crystal  theory  remark  result
YInO3/K0.5Na0.5SbO3 on KTaO3(001)  an ML model of a dielectric-dependent hybrid with spin–orbit coupling  this method failed a lab check  valence band step from K$_{0.5}$Na$_{0.5}$SbO$_3$ to YInO$_3$ 0.57 eV
interface of BaSnO$_3$ with K$_{0.5}$Ag$_{0.5}$Ta$_{0.5}$Nb$_{0.5}$O$_3$ on a (001) LaScO$_3$ substrate  an ML model of a dielectric-dependent hybrid with spin–orbit coupling  this method failed a lab check  valence band step from K$_{0.5}$Ag$_{0.5}$Ta$_{0.5}$Nb$_{0.5}$O$_3$ to BaSnO$_3$ -0.73 eV
interface of CaZr$_{0.5}$Hf$_{0.5}$O$_3$ with BaZr$_{0.75}$Hf$_{0.25}$O$_3$ on a (001) PbSnO$_3$ substrate  an ML model of a dielectric-dependent hybrid with spin–orbit coupling  this method failed a lab check  valence band step from BaZr$_{0.75}$Hf$_{0.25}$O$_3$ to CaZr$_{0.5}$Hf$_{0.5}$O$_3$ -0.02 eV
interface of β-Al$_{1.25}$Ga$_{0.75}$O$_3$ with β-Al$_{1.5}$In$_{0.5}$O$_3$ on a (−201) β-Al$_{1.5}$Ga$_{0.5}$O$_3$ substrate  an ML model of a dielectric-dependent hybrid with spin–orbit coupling  this method failed a lab check  valence band step from β-Al$_{1.5}$In$_{0.5}$O$_3$ to β-Al$_{1.25}$Ga$_{0.75}$O$_3$ -0.35 eV
interface of β-Al$_{0.5}$In$_{0.5}$GaO$_3$ with β-Al$_{0.75}$In$_{0.25}$GaO$_3$ on a (−201) β-Al$_{0.5}$Ga$_{1.5}$O$_3$ substrate  an ML model of a dielectric-dependent hybrid with spin–orbit coupling  this method failed a lab check  valence band step from β-Al$_{0.75}$In$_{0.25}$GaO$_3$ to β-Al$_{0.5}$In$_{0.5}$GaO$_3$ 0.38 eV
SrZrO3/KNbO3 on LaAl0.25Sc0.75O3(001)  an ML model of a dielectric-dependent hybrid with spin–orbit coupling  this method failed a lab check  valence band step from KNbO$_3$ to SrZrO$_3$ -0.52 eV
interface of LaLuO$_3$ with AgTaO$_3$ on a (001) LSAT substrate  an ML model of a dielectric-dependent hybrid with spin–orbit coupling  this method failed a lab check  valence band step from AgTaO$_3$ to LaLuO$_3$ -0.12 eV
β-Al0.75In0.5Ga0.75O3/β-Al0.25In0.5Ga1.25O3 on β-Al0.5Ga1.5O3(−201)  an ML model of a dielectric-dependent hybrid with spin–orbit coupling  this method failed a lab check  valence band step from β-Al$_{0.25}$In$_{0.5}$Ga$_{1.25}$O$_3$ to β-Al$_{0.75}$In$_{0.5}$Ga$_{0.75}$O$_3$ -0.08 eV
interface of PbHfO$_3$ with KTaO$_3$ on a (001) Sr$_{0.5}$Pb$_{0.5}$TiO$_3$ substrate  an ML model of a dielectric-dependent hybrid with spin–orbit coupling  this method failed a lab check  valence band step from KTaO$_3$ to PbHfO$_3$ 1.05 eV
interface of SrSn$_{0.5}$Ti$_{0.5}$O$_3$ with CaSnO$_3$ on a (001) PbHf$_{0.25}$Ti$_{0.75}$O$_3$ substrate  an ML model of a dielectric-dependent hybrid with spin–orbit coupling  this method failed a lab check  valence band step from CaSnO$_3$ to SrSn$_{0.5}$Ti$_{0.5}$O$_3$ 0.45 eV
interface of SrZr$_{0.5}$Hf$_{0.5}$O$_3$ with SrSnO$_3$ on a (001) KTa$_{0.5}$Nb$_{0.5}$O$_3$ substrate  an ML model of a dielectric-dependent hybrid with spin–orbit coupling  this method failed a lab check  valence band step from SrSnO$_3$ to SrZr$_{0.5}$Hf$_{0.5}$O$_3$ 0.23 eV
interface of AgNbO$_3$ with SrSn$_{0.25}$Ti$_{0.75}$O$_3$ on a (001) LSAT substrate  an ML model of a dielectric-dependent hybrid with spin–orbit coupling  this method failed a lab check  valence band step from SrSn$_{0.25}$Ti$_{0.75}$O$_3$ to AgNbO$_3$ 1.06 eV
interface of KNbO$_3$ with Ba$_{0.5}$Sr$_{0.5}$ZrO$_3$ on a (001) BaTiO$_3$ substrate  an ML model of a dielectric-dependent hybrid with spin–orbit coupling  this method failed a lab check  valence band step from Ba$_{0.5}$Sr$_{0.5}$ZrO$_3$ to KNbO$_3$ 0.42 eV
interface of β-Al$_{1.5}$In$_{0.5}$O$_3$ with β-In$_{0.25}$Ga$_{1.75}$O$_3$ on a (001) β-In$_{0.5}$Ga$_{1.5}$O$_3$ substrate  an ML model of a dielectric-dependent hybrid with spin–orbit coupling  this method failed a lab check  valence band step from β-In$_{0.25}$Ga$_{1.75}$O$_3$ to β-Al$_{1.5}$In$_{0.5}$O$_3$ -0.30 eV
YScO3/YSc0.5Lu0.5O3 on Sr0.5Ca0.5TiO3(001)  an ML model of a dielectric-dependent hybrid with spin–orbit coupling  this method failed a lab check  valence band step from YSc$_{0.5}$Lu$_{0.5}$O$_3$ to YScO$_3$ -0.31 eV
interface of KNbO$_3$ with La$_{0.5}$Y$_{0.5}$Al$_{0.75}$Sc$_{0.25}$O$_3$ on a (001) SrZrO$_3$ substrate  an ML model of a dielectric-dependent hybrid with spin–orbit coupling  this method failed a lab check  valence band step from La$_{0.5}$Y$_{0.5}$Al$_{0.75}$Sc$_{0.25}$O$_3$ to KNbO$_3$ 0.41 eV
interface of PbTiO$_3$ with Ba$_{0.5}$Ca$_{0.5}$Hf$_{0.25}$Sn$_{0.75}$O$_3$ on a (001) LaAl$_{0.5}$Lu$_{0.5}$O$_3$ substrate  an ML model of a dielectric-dependent hybrid with spin–orbit coupling  this method failed a lab check  valence band step from Ba$_{0.5}$Ca$_{0.5}$Hf$_{0.25}$Sn$_{0.75}$O$_3$ to PbTiO$_3$ 1.85 eV
SrZr0.25Ge0.75O3/Ba0.5Pb0.5TiO3 on Sr0.5Pb0.5TiO3(001)  an ML model of a dielectric-dependent hybrid with spin–orbit coupling  this method failed a lab check  valence band step from Ba$_{0.5}$Pb$_{0.5}$TiO$_3$ to SrZr$_{0.25}$Ge$_{0.75}$O$_3$ -1.02 eV
interface of K$_{0.5}$Ag$_{0.5}$NbO$_3$ with SrTiO$_3$ on a (001) BaTiO$_3$ substrate  an ML model of a dielectric-dependent hybrid with spin–orbit coupling  this method failed a lab check  valence band step from SrTiO$_3$ to K$_{0.5}$Ag$_{0.5}$NbO$_3$ 0.09 eV
interface of PbTi$_{0.25}$Ge$_{0.75}$O$_3$ with YScO$_3$ on a (001) SrZrO$_3$ substrate  an ML model of a dielectric-dependent hybrid with spin–orbit coupling  this method failed a lab check  valence band step from YScO$_3$ to PbTi$_{0.25}$Ge$_{0.75}$O$_3$ 0.83 eV
interface of LaGaO$_3$ with BiLuO$_3$ on a (001) NdScO$_3$ substrate  an ML model of a dielectric-dependent hybrid with spin–orbit coupling  this method failed a lab check  valence band step from BiLuO$_3$ to LaGaO$_3$ -1.12 eV
interface of La$_{0.5}$Y$_{0.5}$ScO$_3$ with BaSn$_{0.25}$Ti$_{0.75}$O$_3$ on a (001) NaNbO$_3$ substrate  an ML model of a dielectric-dependent hybrid with spin–orbit coupling  this method failed a lab check  valence band step from BaSn$_{0.25}$Ti$_{0.75}$O$_3$ to La$_{0.5}$Y$_{0.5}$ScO$_3$ 0.10 eV
interface of Sr$_{0.5}$Ca$_{0.5}$SnO$_3$ with PbZrO$_3$ on a (001) SrTiO$_3$ substrate  an ML model of a dielectric-dependent hybrid with spin–orbit coupling  this method failed a lab check  valence band step from PbZrO$_3$ to Sr$_{0.5}$Ca$_{0.5}$SnO$_3$ -1.63 eV
interface of β-AlIn$_{0.5}$Ga$_{0.5}$O$_3$ with β-In$_{0.25}$Ga$_{1.75}$O$_3$ on a (−201) β-Al$_{0.25}$Ga$_{1.75}$O$_3$ substrate  an ML model of a dielectric-dependent hybrid with spin–orbit coupling  this method failed a lab check  valence band step from β-In$_{0.25}$Ga$_{1.75}$O$_3$ to β-AlIn$_{0.5}$Ga$_{0.5}$O$_3$ 0.09 eV